La2MoO6 [Pbcm], at 300 K
functional: ML-r2SCAN
isotopically pure lattice thermal conductivity: 1.79 W m-1 K-1